Machine-learning estimates, not calculations

β-gallium oxide, lithium–manganese complex (Li_i–Mn_i); ML-predicted HSE06 hybrid DFT (remark: shallow levels aren't counted); (2+/+) defect level above the top of the valence band: 3.23 eV
alpha-alumina (R-3c, #167), indium–hydrogen complex (In_Al–H_i); estimated HSE06 hybrid DFT; binding energy (In_Al^{0} + H_i^{-} → (In_Al-H_i)^{-}, energy released on pairing): 0.57 eV
wurtzite gallium nitride (P6_3mc, #186), Co_i diffusion, q = +3; surrogate r2SCAN meta-GGA; migration barrier: 1.95 eV
rutile titanium dioxide (P4_2/mnm, #136), diffusion of titanium-site zinc via titanium vacancies, q = -6; ML-r2SCAN meta-GGA; migration barrier: 1.59 eV
cubic magnesium oxide (Fm-3m, #225), tellurium–lithium complex (Te_O–Li_i); ML-estimated HSE06 hybrid DFT; binding energy (Te_O^{0} + Li_i^{+} → (Te_O-Li_i)^{+}, energy released on pairing): 0.25 eV
4H-silicon carbide, scandium–tellurium complex (Sc_Si–Te_Si); ML-estimated HSE06 hybrid DFT; binding energy (Sc_Si^{-} + Te_Si^{2+} → (Sc_Si-Te_Si)^{+}, energy released on pairing): 0.9 eV
zinc-blende ZnSe (F-43m), Cl on Se's site next to Mn on Zn's site; ML-HSE06 hybrid DFT; binding energy (neutral defects, energy released on pairing): 1.38 eV
diamond cubic Si (Fd-3m), interstitial H next to interstitial Na; estimated HSE06 hybrid DFT; binding energy (H_i^{-} + Na_i^{+} → (H_i-Na_i)^{0}, energy released on pairing): 1 eV
monoclinic hafnium oxide, copper–titanium complex (Cu_Hf–Ti_Hf); ML-HSE06 hybrid DFT (remark: shallow levels aren't counted); (0/-) defect level above the top of the valence band: 0.9 eV
garnet YAG (Ia-3d, #230), diffusion of oxygen-site carbon via oxygen vacancies, q = -2; ML-predicted r2SCAN meta-GGA; migration barrier: 3.6 eV
zinc-blende indium phosphide, aluminum–selenium complex (Al_In–Se_P); ML-HSE06 hybrid DFT; binding energy (neutral defects, energy released on pairing): -0.05 eV
cuprite cuprous oxide (Pn-3m, #224), C_i diffusion, q = -2; ML-estimated HSE06 hybrid DFT; migration barrier: 1.42 eV
rutile SnO2 (P42/mnm), Ga on O's site next to Ta on Sn's site; estimated HSE06 hybrid DFT (remark: shallow levels aren't counted); (4+/2+) defect level below the bottom of the conduction band: 1.4 eV
wurtzite aluminum nitride, aluminum–cobalt complex (Al_i–Co_i); ML-predicted HSE06 hybrid DFT; binding energy (Al_i^{0} + Co_i^{0} → (Al_i-Co_i)^{0}, energy released on pairing): 1.74 eV
zinc-blende cadmium telluride (F-43m, #216), Zr_i diffusion, q = 0; ML-HSE06 hybrid DFT; migration barrier: 1.14 eV
diamond-cubic germanium, sodium–nickel complex (Na_i–Ni_i); estimated HSE06 hybrid DFT; binding energy (Fermi level at the conduction band minimum, energy released on pairing): 0.09 eV
fluorite ceria, arsenic–beryllium complex (As_O–Be_i); ML-HSE06 hybrid DFT (remark: shallow levels aren't counted); (7+/5+) defect level above the top of the valence band: 1.24 eV
zinc-blende Si0.5Ge0.5 (F-43m, #216), aluminum–indium complex (Al_Ge–In_Si), alloy with ordered site occupancy; estimated HSE06 hybrid DFT; binding energy (Al_Ge^{-} + In_Si^{-} → (Al_Ge-In_Si)^{2-}, energy released on pairing): -0.52 eV
bulk 2H-tungsten disulfide (P6_3/mmc, #194), La_i diffusion, q = +1; surrogate r2SCAN meta-GGA; migration barrier: 1.51 eV
rutile germanium dioxide (P4_2/mnm, #136), antimony–beryllium complex (Sb_Ge–Be_i); ML-estimated HSE06 hybrid DFT; binding energy (Sb_Ge^{+} + Be_i^{2+} + 2 e⁻ → (Sb_Ge-Be_i)^{+}, energy released on pairing): 0.02 eV
sinoite (disilicon dinitride oxide), arsenic–magnesium complex (As_Si–Mg_Si); surrogate HSE06 hybrid DFT; binding energy (Fermi level in the middle of the gap, energy released on pairing): 1.84 eV
α-quartz SiO2 (P3221), Ca on Si's site next to Cd on Si's site; ML-estimated HSE06 hybrid DFT; binding energy (Ca_Si^{0} + Cd_Si^{0} → (Ca_Si-Cd_Si)^{0}, energy released on pairing): 2.93 eV
rhombohedral lanthanum aluminate, rhenium-on-aluminum substitution next to an interstitial vanadium atom; estimated HSE06 hybrid DFT (remark: shallow levels aren't counted); (5+/4+) defect level above the top of the valence band: 1.96 eV
cubic yttrium oxide (Ia-3, #206), strontium–oxygen complex (Sr_Y–O_i); estimated HSE06 hybrid DFT (remark: shallow levels aren't counted); (0/-) defect level below the bottom of the conduction band: 4.48 eV
tetragonal zirconium silicate (I4_1/amd, #141), vacancy–chromium complex (V_Zr–Cr_i); ML-HSE06 hybrid DFT; binding energy (V_Zr^{0} + Cr_i^{3+} → (V_Zr-Cr_i)^{3+}, energy released on pairing): 3.19 eV
bixbyite In2O3 (Ia-3), I on O's site next to interstitial H; ML-estimated HSE06 hybrid DFT; binding energy (I_O^{+} + H_i^{+} → (I_O-H_i)^{2+}, energy released on pairing): -0.24 eV
YF3 (Pnma), As migration by the interstitial mechanism, orthorhombic, charge +3; estimated r2SCAN meta-GGA; migration barrier: 1.73 eV
zinc-blende aluminum arsenide (F-43m, #216), Si_i diffusion, q = 0; estimated r2SCAN meta-GGA; migration barrier: 0.97 eV
molybdenite (molybdenum disulfide) (P6_3/mmc, #194), manganese–vacancy complex (Mn_Mo–V_S); ML-estimated HSE06 hybrid DFT (remark: shallow levels aren't counted); (0/-) defect level above the top of the valence band: 0.62 eV
cubic gallium antimonide, niobium–fluorine complex (Nb_Ga–F_i); ML-estimated HSE06 hybrid DFT; binding energy (Nb_Ga^{0} + F_i^{-} → (Nb_Ga-F_i)^{-}, energy released on pairing): 0.2 eV
monoclinic zirconia (P2_1/c, #14), fluorine–phosphorus complex (F_O–P_O); surrogate HSE06 hybrid DFT; binding energy (F_O^{+} + P_O^{3+} → (F_O-P_O)^{4+}, energy released on pairing): -0.19 eV
monoclinic ordered Hf0.5Zr0.5O2 (Pc, #7), lanthanum–vacancy complex (La_Hf–V_Hf), alloy with ordered site occupancy; ML-estimated HSE06 hybrid DFT; binding energy (La_Hf^{0} + V_Hf^{0} → (La_Hf-V_Hf)^{0}, energy released on pairing): 1.22 eV